Surrogate-model predictions

I4/mmm La2BiO2(101) on P-3m1 SrMg2As2(0001) by ML-r2SCAN+rVV10 (remark: this method failed a lab check: work of separation) -> W_sep 1 J/m^2
I4/mmm TiAl3(112) on P21/c MoO2(010) by ML-r2SCAN+rVV10 -> W_sep 2.75 J/m^2
Pm-3m HoRh(100) on Pnma TiSi(110) by ML-r2SCAN+rVV10 -> W_sep 4.11 J/m^2
Cd(0001) (P63/mmc)/CuAl2(211) (I4/mcm) by ML-r2SCAN+rVV10 -> W_sep 1.37 J/m^2